Learned estimates of DFT results for known or invented materials (not calculations)

compound  symmetry  system  functional  result
Y7Ta10BiO37  P4122  -  ML-r2SCAN+rVV10  mean lattice thermal conductivity with one isotope of each element at 300 K by the Boltzmann equation in r2SCAN 2.1 W/(m K)
cubic holmia  -  at 300 K  ML-DFT (r2SCAN)  isotopically pure lattice thermal conductivity 13 W/(m K)
rhombohedral EuCl2 (europium dichloride)  R-3m, no. 166  at 300 K  ML-r2SCAN+U+rVV10  isotopically pure lattice thermal conductivity 1.9 W/(m K)
Ba2SnS3  Pnma  at 300 K  ML-r2SCAN+rVV10  isotopically pure lattice thermal conductivity 1.7 W/(m K)